Estimates, from a fitted model

For each compound: ML-estimated band gap [eV]; ML-estimated enthalpy of formation from the elements [eV/atom]
LiNI6 = 1.35 -0.09
Ba$_2$Na$_2$In$_2$Sn$_3$S$_{12}$ = 2.52 -1.13
K$_2$Hg$_3$As$_2$S$_8$ = 2.43 -0.52
Ba$_2$ScTaS$_6$ = 1.41 -1.98
In$_{1.8}$Tl$_{0.22}$Se$_{2.78}$ = 1.70 -0.62
KIn(SiSe$_3$)$_2$ = 2.39 -0.79
HgPF$_7$ = 5.61 -2.37
LiGaGeS$_4$ = 3.39 -0.89
Ni$_2$Te$_{2.97}$Se$_{0.03}$O$_8$ [C2/c] = 3.84 -1.19
Rb$_2$NaTiP$_4$S$_7$ = 1.77 -0.93
KEuCl$_3$ = 3.09 -2.57
Rb2AgSbCl6 = 2.70 -1.45
TlBi$_{0.96}$Ge$_{0.04}$P$_2$S$_6$ = 1.87 -0.40
In$_2$Ge$_{1.9}$Si$_{0.1}$O$_7$ = 4.20 -1.97
YAgSe2 = 1.86 -1.39
AlGa$_{3.99}$In$_{0.01}$N$_5$ = 3.77 -0.91